Machine-learning estimates, not calculations

At the surrogate HSE06 level, substitutional Ti on the Mo site and Fe at a site normally held by Mo side by side in 2H-MoS2 (space group P63/mmc) shows a charge-conserving binding energy for Fe_Mo(0) + Ti_Mo(-2) → Fe_Mo–Ti_Mo(-2) of -0.16 eV.
According to ML-estimated HSE06, a nearest-neighbor pair of a lithium atom at an interstitial site and an extra, interstitial copper atom in monoclinic HfO2 has a complex binding energy for total charge -2 of 0.32 eV.
At the ML-predicted HSE06 level, a vacancy on the Si site beside a Sn atom occupying a C site in 4H-SiC (remark: shallow levels aren't counted) shows a E_C − ε(+2/+1) of 2.62 eV.
According to surrogate HSE06, a complex of an antimony atom occupying an aluminum site and a vacancy on the aluminum site in θ-Al2O3 (remark: shallow levels aren't counted) has a E(+1/0) − E_VBM of 0.94 eV.